Estimates for ideal, clean interfaces

Task: estimate the estimated r2SCAN+rVV10 result for a rhombohedral Al2O3(0001)/cubic PbS(110) stack.
Answer: work of separation (WoS) 1.05 J/m2